Calculated results with some random noise added

- Si-I, substitutional tin on the silicon sublattice beside a sulfur atom occupying a silicon site: approximate HSE06 binding energy of the 0 complex 0.35 eV
- sinoite (Si2N2O), nearest-neighbor pair of a missing silicon atom and an O_N substitution: approximate HSE06 (remark: O_N–v_Si can rearrange into a lower defect; v_Si can rearrange into a lower defect) stabilization energy of the pair in O_N(+1) + v_Si(-1) → O_N–v_Si(0) 2.88 eV
- quartz-type GeO2, Hf on Ge's site next to N on O's site: approximate HSE06 binding energy of the 0 complex -0.85 eV
- CaF2 (Fm-3m), nearest-neighbor pair of substitutional O on the F sublattice and O substituting for F: approximate HSE06 (remark: the host may rearrange around O_F(+1)) complex binding energy for total charge +2 3.67 eV
- α-GaN, complex of a fluorine interstitial and interstitial hydrogen: approximate HSE06 (remark: F_i–H_i(+2) can rearrange into a lower defect; F_i–H_i can rearrange into a lower defect; F_i can rearrange into a lower defect) binding energy (positive if they attract) (F_i(+1) + H_i(+1) → F_i–H_i(+2)) 0.38 eV
- cubic Y2O3 (Ia-3), Ca on Y's site next to a vacancy of Y: approximate HSE06 (remark: the host may rearrange around Ca_Y–v_Y(0); the host may rearrange around v_Y(+1)) reaction energy gain for Ca_Y(-1) + v_Y(+1) → Ca_Y–v_Y(0) 0.37 eV
- monoclinic HfO2, Ti_Hf substitution beside Si replacing a Hf atom: approximate HSE06 complex binding energy, Si_Hf(0) + Ti_Hf(0) → Si_Hf–Ti_Hf(0) 0.14 eV
- 4H-SiC, N on C's site next to Sc on Si's site: approximate HSE06 binding energy of the pair in charge state 0 1.24 eV
- α-Al2O3 (R-3c), substitutional Ge on the Al site and Ti occupying one Al site side by side: approximate HSE06 binding energy (positive if they attract) (Ge_Al(-1) + Ti_Al(0) → Ge_Al–Ti_Al(-1)) 0.39 eV
- 2H-WS2 (P63/mmc), Ta on W's site next to a vacancy of W: approximate HSE06 neutral complex dissociation energy 0.3 eV
- monoclinic ZrO2, Si_Zr-H_i complex: approximate HSE06 binding energy (positive if they attract) (Si_Zr(0) + H_i(+1) → Si_Zr–H_i(+1)) 0.82 eV
- diamond-cubic Ge (Fd-3m), Bi-on-Ge substitution with a single S atom replacing Ge as its nearest neighbour: approximate HSE06 (remark: a level of Bi_Ge–S_Ge(0) may be missing) binding energy, neutral complex from neutral partners 1.28 eV
- rhombohedral perovskite LaAlO3, N_O substitution beside a Hf_Al substitution: approximate HSE06 (remark: Hf_Al–N_O(+4) has rearranged away from the named sites; Hf_Al–N_O(+4) may not be converged) stabilization energy of the pair in Hf_Al(+1) + N_O(+3) → Hf_Al–N_O(+4) -0.37 eV
- alpha-quartz SiO2 (P3221), nearest-neighbor pair of interstitial H and a Zr atom occupying a Si site: approximate HSE06 binding energy (positive if they attract) (Zr_Si(0) + H_i(-1) → Zr_Si–H_i(-1)) 0.92 eV
- bixbyite In2O3, single Ga atom replacing In and a single Mo atom replacing In side by side: approximate HSE06 E_B (neutral) -0.13 eV
- zinc-blende GaP, 1NN complex of Cd substituting for Ga with a vacancy on the Ga sublattice: approximate HSE06 (remark: Cd_Ga–v_Ga can rearrange into a lower defect; v_Ga can rearrange into a lower defect) binding energy (positive if they attract) (Cd_Ga(-1) + v_Ga(-3) → Cd_Ga–v_Ga(-4)) -1.2 eV
- HfZrO4 (Pc), Ga in place of one Hf atom paired with Y at a Zr site, an ordered alloy: approximate HSE06 binding energy (positive if they attract) (Ga_Hf(-1) + Y_Zr(-1) → Ga_Hf–Y_Zr(-2)) -0.11 eV
- crystalline InGaZnO4, with Ga and Zn ordered in rows, N_O-Si_Ga pair: approximate HSE06 (remark: N_O(+5) may not be converged) binding energy at E_F = the valence band's top -2.81 eV
- HfSiO4 (I41/amd), nearest-neighbour configuration of a single P atom replacing Si and one H atom in an interstitial position: approximate HSE06 stabilization energy of the pair in P_Si(-1) + H_i(-1) → P_Si–H_i(-2) 0.3 eV
- β-Ga2O3, complex of calcium substituting for gallium and an oxygen vacancy: approximate HSE06 binding energy (positive if they attract) (Ca_Ga(-1) + v_O(0) → Ca_Ga–v_O(-1)) 0.68 eV
- wurtzite AlN, zirconium on the aluminum site next to zirconium on the aluminum site: approximate HSE06 binding energy (positive if they attract) (Zr_Al(0) + Zr_Al(+1) → Zr_Al–Zr_Al(+1)) 0.75 eV
- zircon, ZrSiO4, substitutional La on the Zr sublattice next to a H interstitial: approximate HSE06 binding energy, neutral complex from neutral partners 5.84 eV
- zinc-blende AlAs, O occupying one As site in the first coordination shell of the O-on-As substitution: approximate HSE06 (remark: the host may rearrange around O_As–O_As(0)) binding energy (positive if they attract) (between neutral defects) 1.95 eV
- β-Si3N4, nearest-neighbour pair of substitutional Hf on the Si site and B substituting for Si: approximate HSE06 (remark: some electrons of B_Si–Hf_Si(-2) may be the host's own) stabilization energy of the pair in B_Si(-1) + Hf_Si(-1) → B_Si–Hf_Si(-2) -0.18 eV